Properties predicted by machine learning for known or invented materials.

ML-r2SCAN with HSE06 band edges run on ErPt3/Si(110), with Ge segregated at the interface (remark: this method failed a lab check; 4f levels left out) finished: Schottky barrier to the conduction band = 0.63 eV
ML-r2SCAN with HSE06 band edges run on NbB2/ZnS(110) (remark: this method failed a lab check) finished: Schottky barrier to the conduction band = 1.36 eV
ML-r2SCAN with HSE06 band edges run on TaS2/c-BN(110) (remark: this method failed a lab check) finished: Schottky barrier to the conduction band = 3.38 eV
ML-r2SCAN with HSE06 band edges run on Pd3Sn/4H-SiC(0001) (remark: this method failed a lab check) finished: Schottky barrier to the conduction band = 1.51 eV
ML-r2SCAN with HSE06 band edges run on Pd5B2/Si(111) (remark: this method failed a lab check) finished: Schottky barrier to the conduction band = 0.62 eV
ML-r2SCAN with HSE06 band edges run on NbSn2 on GaN(000-1) (remark: this method failed a lab check) finished: Schottky barrier to the conduction band = 1.57 eV
ML-r2SCAN with HSE06 band edges run on TaB/Si(110), with Pt segregated at the interface (remark: this method failed a lab check) finished: Schottky barrier to the conduction band = 0.66 eV
ML-r2SCAN with HSE06 band edges run on Hf2Si/AlGaAs2(110) (remark: this method failed a lab check) finished: Schottky barrier to the conduction band = 0.71 eV
ML-r2SCAN with HSE06 band edges run on Y5Si3/InAs(110) (remark: this method failed a lab check) finished: Schottky barrier to the conduction band = -0.51 eV
ML-r2SCAN with HSE06 band edges run on Nb3Ir on N-terminated diamond(001) (remark: this method failed a lab check) finished: Schottky barrier to the conduction band = 3.39 eV
ML-r2SCAN with HSE06 band edges run on ScGa/In2AsP(001) (remark: this method failed a lab check) finished: Schottky barrier to the conduction band = -0.23 eV
ML-r2SCAN with HSE06 band edges run on VPt on CdS(000-1) (remark: this method failed a lab check) finished: Schottky barrier to the conduction band = 0.48 eV